a-HfO2 with a CdMo overlayer, interfacial oxygen 4.5 nm⁻²; ML-DFT-r2SCAN (remark: a learned potential made the glass); unrelaxed work of separation: 2.44 J/m²